Calculated results with some random noise added

ferroelectric orthorhombic HfO2, N on O's site next to Ta on Hf's site by approximate HSE06 -> transition level above valence band (+4/+3) 1.56 eV
beta-Ga2O3 (C2/m), N_O-V_O complex by approximate HSE06 -> +2/+1 level relative to the VBM 1.86 eV
zinc-blende GaP (F-43m), O on P's site next to a vacancy of Ga by approximate HSE06 -> E(0/-1) − E_VBM 0.81 eV
β-Si3N4, Hf occupying one Si site and C substituting for Si on neighbouring sites by approximate HSE06 -> ε(-2/-3) above the valence band maximum 4 eV